# Properties predicted by machine learning for real and hypothetical materials (not first-principles results)

When Ca3 Ce4 Mn3 N9 (C2, no. 5) is calculated with ML-r²SCAN, the K/μ is 1.63.